Estimates, from a fitted model

For each compound: ML-estimated cell parameter a [nm]; ML-estimated thermal conductivity [W/(cm K)]
Mn<sub>3</sub>Cu<sub>0.17</sub>Rh<sub>0.83</sub>N<sub>0.87</sub> [No. 221] is 0.3915 0.108
ZnS<sub>0.7</sub>Se<sub>0.3</sub> [No. 216] is 0.5355 0.091
Eu<sub>2</sub>CdS<sub>6</sub>Se<sub>2</sub>O [No. 113] is 0.905 0.0122
CaLaCoO<sub>4</sub> [No. 139] is 0.3694 0.0294
Na<sub>2</sub>CN<sub>2</sub> [No. 139] is 0.3678 0.063
Cs<sub>5</sub>CeNi<sub>2</sub>N<sub>11.97</sub>Re<sub>0.03</sub>O<sub>24</sub> [No. 201] is 1.039 0.0128
Mn<sub>0.94</sub>Ge<sub>0.85</sub>Bi<sub>1.94</sub>Sb<sub>0.05</sub>Te<sub>5</sub> [No. 164] is 0.4305 0.0088
Rb<sub>2</sub>Zr<sub>0.97</sub>Hf<sub>0.03</sub>Cl<sub>6</sub> [No. 164] is 0.920 0.0087
Pr<sub>4</sub>Cd<sub>2</sub>As<sub>5</sub> [No. 164] is 0.5192 0.0149
Pr(GeZn)<sub>2</sub> [No. 139] is 0.4261 0.170
Na<sub>2</sub>Co<sub>7</sub>Br<sub>18</sub> [No. 148] is 0.713 0.0114
K<sub>2</sub>NaErCl<sub>6</sub> [No. 225] is 1.057 0.0112
SrMnH<sub>12</sub>O<sub>6</sub>F<sub>6</sub> [No. 148] is 0.871 0.0154
ReCo<sub>3</sub> [No. 221] is 0.3460 0.319
RbAgI<sub>3</sub> [No. 139] is 0.867 0.00357
CuH4Sr2(ClO2)2 [P4mm] is 0.6074 0.0188